Machine-learning estimates, not calculations

| Formula | Theory | Remark | Work of separation W_sep [J m⁻²] |
|---|---|---|---|
| ThGe(100)/Mg(0001) interface | ML-predicted r2SCAN+rVV10 | - | 1.36 |
| Y2C(10-14)/Hf3AlN(001) interface | ML-predicted r2SCAN+rVV10 | - | 2.02 |
| ZnAl2O4(100)/Cu3TaSe4(100) interface | ML-predicted r2SCAN+rVV10 | - | 0.8 |
| BaNbO3(110)/SrHg(100) interface | ML-predicted r2SCAN+rVV10 | - | 1.22 |
| Ti4O5(101)/Hf2S(0001) interface | ML-predicted r2SCAN+rVV10 | - | 3.29 |
| V(110)/KErS2(10-14) interface | ML-predicted r2SCAN+rVV10 | this method failed a lab check: work of separation | 1.57 |
| baddeleyite-type ZrO2(111) with a Rh(001) overlayer | ML-predicted r2SCAN+rVV10 | this method failed a lab check: a work of adhesion's change between two substrates | 1.62 |
| Pm-3n Nb3Pt(110) on Immm RbO(011) | ML-predicted r2SCAN+rVV10 | this method failed a lab check: work of separation | 0.69 |
| Im-3m Fe(110) on I-43d Y2C3(110) | ML-predicted r2SCAN+rVV10 | - | 2.25 |
| PrH2(110)/La2Si2O7(011) interface | ML-predicted r2SCAN+rVV10 | this method failed a lab check: work of separation | 1.23 |
| Pnma TcP3(100) on Fm-3m YN(100) | ML-predicted r2SCAN+rVV10 | - | 1.03 |
| Fm-3m Cu(111) on Pnma YF3(010) | ML-predicted r2SCAN+rVV10 | this method failed a lab check: work of separation | 0.37 |
| HoTl(110)/TaNi2(001) interface | ML-predicted r2SCAN+rVV10 | - | 3.38 |
| Fd-3m YPt2(111) on P6/mmm TaB2(0001) | ML-predicted r2SCAN+rVV10 | - | 4.85 |
| MoGe2(001)/SnF3(111) interface | ML-predicted r2SCAN+rVV10 | this method failed a lab check: work of separation | 1.36 |
| TmNiSb(100)/LiCoO2(10-14) interface | ML-predicted r2SCAN+rVV10 | - | 1.85 |
| YH2(110)/TbMg(110) interface | ML-predicted r2SCAN+rVV10 | - | 1.81 |
| F-43m BN(110) on Fm-3m NaI(100) | ML-predicted r2SCAN+rVV10 | - | 0.27 |
| Pm-3m CoGa(110) on Pnma GdScO3(100) | ML-predicted r2SCAN+rVV10 | this method failed a lab check: work of separation | 1.24 |
| P-3m1 La2O3(0001) on P312 SrGeTeO6(0001) | ML-predicted r2SCAN+rVV10 | - | 0.87 |
| I4/mmm NbPd3(112) on Fd-3m LaPt2(111) | ML-predicted r2SCAN+rVV10 | - | 3.38 |
| Ta2GaC(0001)/Sc5Ge3(0001) interface | ML-predicted r2SCAN+rVV10 | - | 3.77 |
| HfC(100)/MnF2(100) interface | ML-predicted r2SCAN+rVV10 | this method failed a lab check: work of separation | 1.34 |
| BaCu2S2(001)/BP(110) interface | ML-predicted r2SCAN+rVV10 | - | 1.59 |